Surrogate-model predictions

Within surrogate r²SCAN+rVV10, cubic InP (100) on top of cubic AgBr (100) is found to have a work of separation of 0.97 J/m².

Within surrogate r²SCAN+rVV10, P4/mmm MnPt(110) on Pm-3m YMg(100) is found to have a work of separation of 3.35 J/m².

Im-3m Cs(110) on P42/mnm MgH2(110) was studied in surrogate r²SCAN+rVV10 (remark: this method failed a lab check: work of separation), where its work of separation equals 0.51 J/m².

Within surrogate r²SCAN+rVV10, orthorhombic MoO₃ (100) on top of orthorhombic CaTiO₃ (010) is found to have a work of separation of 0.79 J/m².